Learned estimates of DFT results for materials that may not exist:

[ML-r2SCAN meta-GGA] CuH₃ [No. 150]: vibrational contribution to the free energy at 298 K = 147 meV per atom
[ML-r2SCAN meta-GGA] SnB₄S₇ [No. 15]: vibrational contribution to the free energy at 100 K = 70.6 meV per atom
[ML-r2SCAN meta-GGA] K2ScCr2NbSe8 [C2/m]: magnetic moment = 0.016 μB per atom
[ML-r2SCAN meta-GGA] Li2P2Se3S3 [Pna21]: CB1–CB2 separation = 0.04 eV